README: all listed values are machine-learned estimates of what the stated method would give and should not be cited as calculations or measurements. Some random noise has been added.

For a system consisting of substitutional Sb on the Si site at an interface site in the CaAl2/Si(001) stack (remark: an idealized interface), the ML-estimated r2SCAN dopant segregation energy (positive if the dopant prefers the semiconductor interior to every interface site) is -1.2 eV.
The value we adopt for the ML-estimated HSE06 neutral-pair binding energy (positive when the pair is more stable than its separate neutral parts) of the first-neighbour pair formed by the Ba-on-Si substitution and one Zn atom in an interstitial position in silicon is 2.76 eV.
The table lists the ML-estimated HSE06 interstitial trapping energy (energy before capture minus energy after, neutral charge states throughout) for the N_i defect attached to a dopant-vacancy complex of composition Mg3V in Si as about 4.4 eV.
If ML-estimated r2SCAN+rVV10 is used for the Ba(110)-on-TaN-ended Ta2N(10-11) (ε-Fe2N structure) interface carrying 9.9 atoms of Si per square nanometre (remark: this method has passed no lab check, and failed one on pairs that react), the resulting work of separation is 1.70 J/m2.
Estimated segregation energy for the Al_i defect located at the Si(001)/ScZn boundary (remark: an idealized interface) (ML-estimated r2SCAN): -3.24 eV.
For an interface holding 0.08 ML of F between Cu(111) and ZnTiO3(0001) (ilmenite structure) (remark: not checked against measurements), ML-estimated r2SCAN gives the relaxed separation work as 0.9 J/m2.
ML-estimated HSE06 puts the complex binding energy (sum of the two neutral formation energies minus that of the neutral pair) for a single H atom replacing O next to substitutional Li on the Cu site in cuprite Cu2O at -0.2 eV.
The entry for a single S atom replacing Si located at the Si(001)/amorphous ErLaO3 boundary (remark: an idealized interface; a learned potential made the glass) records the ML-estimated r2SCAN interface segregation energy (referenced to the dopant inside the semiconductor, negative if the best interface site attracts it) as about -1.6 eV.
Going by ML-estimated r2SCAN, the segregation energy per atom (most stable interface position minus a position inside the semiconductor) for an interstitial Au atom placed at the V (bcc)-on-Ge(001) interface (remark: an idealized interface) should be -3.1 eV.
Within ML-estimated HSE06, the binding energy (cost of moving the two defects far apart, all species neutral) for one Ni atom in place of a host Hf atom next to Mg substituting for Hf in monoclinic HfO2 comes to 0.8 eV.
ML-estimated HSE06 defect-defect binding energy for Ba at a site normally held by Si and a single Cd atom replacing Ge in adjacent positions in the SiGe, ordered as zinc blende (the real alloy is random) lattice (remark: all defects neutral): about 1.91 eV.
In ML-estimated r2SCAN+rVV10, the separation energy per unit area (after relaxation, impurity kept on the side that minimizes the energy) associated with C54-type TiSi2(010) coated with Os(0001), with 4.9e14 atoms/cm² of Mn at the boundary (remark: this method has passed no lab check, and failed one on pairs that react) is 5.2 J/m2.
